Ru/4H-SiC(0001̄) metal-semiconductor junction by ML-r²SCAN → γ_int 1.3 J m⁻²
1L SnO on a Pd(111) electrode by ML-r²SCAN+rVV10 → unrelaxed work of separation W_sep 2.3 J m⁻²
Sr₅ZnGaSnSb₅As (C2/c, no. 15), missing Sb atom by ML-r²SCAN with HSE06 band edges (remark: further charges may be stable) → acceptor level (0/−1) above E_v 0.6 eV
stack of two PdPS monolayers by ML-r²SCAN+rVV10 (remark: this method failed a lab check) → work of separation 0.44 J m⁻²
La4Sc2Zn14Pd9Au2 (P21/c) by ML-r²SCAN → formation energy -0.6 eV atom⁻¹
CaMnGa₂ (Pnma, no. 62), neutral missing Ca atom, Ca-rich by ML-r²SCAN → defect formation enthalpy ΔH_f 2.4 eV
a-Ta₀.₈₅Ti₀.₁₅O₂.₄₂₅ by ML-r²SCAN with HSE06's shift (remark: a learned potential made the glass; this method failed a lab check) → estimated Tauc band gap 4.5 eV
Zr₂AlN (P6₃/mmc, no. 194), aluminum–zirconium anti-site defect pair, charge: 0 by ML-r²SCAN → energy required to interchange two atoms on nearby lattice sites 3.1 eV
GaAl3N4 (P-43m), Fe on Ga's site by ML-HSE06 (remark: further charges may be stable) → acceptor level (0/−1) above E_v 3.4 eV
C2/c SrAl4O7(001) on Pm-3m BaMoO3(100) by ML-r²SCAN+rVV10 (remark: this method failed a lab check) → work of separation 2.0 J m⁻²
a-Y₀.₇₇Zr₀.₂₃O₁.₆₁₅ by ML-r²SCAN+rVV10 (remark: a learned potential made the glass) → density 5.2 g/cm³
Sr₂CuAgPt₂ (Pm, no. 6), neutral missing Ag atom, Ag-rich by ML-r²SCAN → defect formation enthalpy ΔH_f 0.6 eV
In₀.₁₂₅Al₀.₅Ga₀.₃₇₅As₀.₉₃₇₅P₀.₀₆₂₅/Al₀.₆₈₇₅In₀.₃₁₂₅As, coherently strained to (001)-oriented GaAs by ML-HSE06 with spin–orbit coupling (remark: this method failed a lab check) → conduction band discontinuity ΔE_c (positive if higher in In₀.₃₁₂₅Al₀.₆₈₇₅As) -0.1 eV
Hf12FeSi3C10 (I4/mmm) by ML-r²SCAN → Drude plasma frequency 3.0 eV
β-Ti, dilute Ni dopant by ML-r²SCAN → solution energy relative to the elemental solute -0.2 eV
Ga₀.₃₁₂₅Al₀.₆₈₇₅P/Ga₀.₈₁₂₅Al₀.₁₈₇₅P, coherently strained to (110)-oriented GaAs by ML-HSE06 with spin–orbit coupling (remark: this method failed a lab check) → valence band discontinuity ΔE_v (positive if higher in Al₀.₆₈₇₅Ga₀.₃₁₂₅P) -0.3 eV
InAs/Al0.5625Ga0.4375Sb on In0.25Al0.75Sb(001) by ML-HSE06 with spin–orbit coupling (remark: this method failed a lab check) → conduction band discontinuity ΔE_c (positive if higher in Al₀.₅₆₂₅Ga₀.₄₃₇₅Sb) 1.3 eV
AmSc₃V₂B₄O₁₅ (P6₃mc, no. 186) by ML-r²SCAN+U → formation energy -3.2 eV atom⁻¹
YB₁₂/CdTe(001) metal-semiconductor junction by ML-r²SCAN with HSE06 band edges (remark: this method failed a lab check) → Schottky barrier Φ_n 0.3 eV
Tl2Cu15Ag3I20 (P-1), interstitial I, in the growth that favours it most by ML-r²SCAN with HSE06 band edges (remark: further charges may be stable) → energy of defect formation with the Fermi level at the gap centre 1.4 eV
AgHNi₆ (P6̄m2, no. 187) by ML-r²SCAN → formation energy 0.1 eV atom⁻¹
CaRu₂O₅ (P4₂/mnm, no. 136) by ML-r²SCAN, quasi-harmonic to first order → mean linear thermal expansion coefficient at 300 K from r2SCAN 6 ppm/°C
Pd(111) coating on TaN-ended tungsten carbide-type TaN(101̄1) by ML-r²SCAN+rVV10 (remark: this method failed a lab check) → work of separation 3.8 J m⁻²
Zn(0001) coating on quartz-type SiO₂(0001) by ML-r²SCAN+rVV10 (remark: this method failed a lab check) → work of separation 0.3 J m⁻²